{"compound": "MgCaTe2", "space_group": "R3m", "system": "Ca on Te's site", "method": "ML-DFT-HSE06", "remark": "further charges may be stable", "transition level below conduction band (+1/0) [eV]": 0.68}
{"compound": "In₄Y₃Zn", "space_group": "I4/mcm", "method": "ML-DFT-r2SCAN", "interband ε2 (3 eV)": 14.0}
{"compound": "film of LuTaO₄(11-1) on hexagonal MoTe₂(0001), fit 2", "method": "ML-r2SCAN+rVV10", "interface dipole [eV]": 0.29}
{"compound": "NiPd4Ir5", "space_group": "P4/mmm", "method": "ML-DFT-r2SCAN", "permittivity at 633 nm (ε1)": -27.2}
{"compound": "Cu₄Hf₂MgZr₆", "space_group": "P4mm", "method": "ML-DFT-r2SCAN", "interband ε2 (1 eV)": 42.2}
{"compound": "Ba2Al17", "space_group": "P63/mmc", "method": "ML-DFT-r2SCAN", "lowest plasmon [eV]": 13.3}
{"compound": "film of AuBr(001) on ZnGa₂O₄(111)", "method": "ML-r2SCAN+rVV10", "shortest distance across [Å]": 2.37}
{"compound": "AgAs₂Ge₃S₆Y", "space_group": "Cmc2₁", "method": "ML-r2SCAN+rVV10", "longitudinal sound speed [km/s]": 3.84}
{"compound": "Se₃SiY", "space_group": "P2₁/c", "system": "at a temperature of 300 K", "method": "ML-r2SCAN+rVV10", "four phonon percent of heat carrying phonons scattering": 16.0}
{"compound": "Ca₂O₆OsY", "space_group": "P2₁/c", "method": "ML-HSE06, of the electrons alone, at long wavelengths", "birefringence": 0.037}
{"compound": "Cs3TaTe4", "space_group": "I-43m", "method": "ML-r2SCAN+rVV10", "minimum lattice thermal conductivity [W/(m K)]": 0.200}
{"compound": "HfMn₂O₆Zr", "space_group": "R3", "method": "ML-r2SCAN+U shifted to the HSE06 gap", "refractive index at 589 nm": 2.10}